Ba<sub>2</sub>CaPt (Pnna), V<sub>Ba</sub><sup>×</sup>, μ_Ba at the Ba-rich limit / ML-DFT (r2SCAN) / formation energy 1.50 eV